Estimated by a model fitted to DFT

At the surrogate HSE06 level, the N_O-Na_i pair in α-Al2O3 (remark: shallow levels aren't counted) shows a +1/0 level relative to the VBM of 2.38 eV.
According to estimated HSE06, the interstitial Br atom in the +1 charge state in SiO2 (P3221) (α-quartz) has a migration barrier of 0.54 eV.
At the estimated HSE06 level, a nearest-neighbor pair of Ge in place of one In atom and Be replacing an In atom in cubic In2O3 (remark: shallow levels aren't counted) shows a transition level for +1/0 relative to the VBM of 0.96 eV.
At the ML-HSE06 level, Mo occupying one Hf site immediately neighbouring Sn substituting for Hf in monoclinic HfO2 (remark: shallow levels aren't counted) shows a thermodynamic +2/+1 level above the valence band of 2.65 eV.
According to ML-predicted HSE06, a Mo_Ga substitution paired with a N interstitial in β-Ga2O3 has a complex binding energy for total charge -1 of 0.53 eV.
According to estimated HSE06, the Mo_Ti-H_i pair in rutile TiO2 (P42/mnm) has an association energy for Mo_Ti(+1) + H_i(+1) → Mo_Ti–H_i(+2) of -0.03 eV.
According to ML-predicted HSE06, a single Mn atom replacing Zr and N at an interstitial site side by side in HfZrO4 (Pc) (an ordered alloy) has a E_B (neutral) of 1.71 eV.
At the ML-estimated r2SCAN level, rhenium migration by the vacancy mechanism in Ag (Fm-3m) (fcc, on Ag's site, paired with a vacancy of Ag) shows an energy barrier for diffusion (excluding formation) of 1 eV.
At the ML-predicted HSE06 level, the N_C-N_i pair in diamond (C) (remark: shallow levels aren't counted) shows a ε(0/-1) − E_V of 4.9 eV.
At the ML-predicted HSE06 level, substitutional K on the Al site and one Hf atom in place of a host Al atom on neighbouring sites in zinc-blende AlAs (remark: shallow levels aren't counted) shows a +1/0 level, VBM-referenced of 0.58 eV.
According to ML-estimated HSE06, interstitial As in the +3 charge state in 4H-SiC has a diffusion barrier of 2.65 eV.
According to estimated HSE06, an interstitial Cl atom and P on the In sublattice side by side in zinc-blende InP (remark: shallow levels aren't counted) has a transition level below conduction band (0/-1) of 0.12 eV.
According to estimated HSE06, La on Ge's site next to interstitial Ge in rutile GeO2 (P42/mnm) has a binding energy when E_F lies at mid-gap of 2.59 eV.
According to ML-HSE06, the Na_i defect adjacent to the N_Se substitutional defect in 2H-WSe2 has a binding energy (positive if they attract) (N_Se(-1) + Na_i(+1) → N_Se–Na_i(0)) of 0.59 eV.
At the ML-estimated HSE06 level, a Co interstitial next to a K_i interstitial in bulk hexagonal BN shows a binding energy at E_F = mid-gap of -0.83 eV.
According to ML-HSE06, a complex of Y on the Cu site and a Zn atom occupying a Cu site in cuprite Cu2O (remark: shallow levels aren't counted) has a +2/+1 level relative to the VBM of 0.86 eV.